These calculated values have been blurred a little, so none is exact

Calculations on a complex of substitutional F on the O sublattice and a Zr_Hf substitution in monoclinic HfO2 with approximate HSE06 yield a binding energy (Fermi level at mid-gap) of 0.13 eV.
With approximate HSE06, we obtain for C substituting for Si next to Zr on the Si sublattice in low quartz (SiO2) a fixed-charge binding energy for C_Si(0) + Zr_Si(-1) → C_Si–Zr_Si(-1) of 1.69 eV.
Calculations on Ca on Al's site next to Ca on Al's site in sapphire (Al2O3) with approximate HSE06 (remark: the host may rearrange around Ca_Al–Ca_Al(+1)) yield a binding energy of the +1 complex of 1.42 eV.
With approximate HSE06, we obtain for substitutional Ge on the Si sublattice next to a Cl interstitial in c-Si a complex binding energy with E_F at the valence band's top of -0.17 eV.
Calculations on the Al_Hf-Ta_Hf complex in HfZrO4 (space group Pc) (an ordered alloy) with approximate HSE06 (remark: the host may rearrange around Al_Hf–Ta_Hf(+2); the host may rearrange around Al_Hf(+1)) yield a complex binding energy for total charge +2 of 0.01 eV.
With approximate HSE06, we obtain for a V_Al vacancy beside a Zn_Al substitution in wurtzite AlN (remark: Zn_Al–v_Al can rearrange into a lower defect; v_Al can rearrange into a lower defect) a complex binding energy, Zn_Al(-1) + v_Al(+1) → Zn_Al–v_Al(0) of 0.7 eV.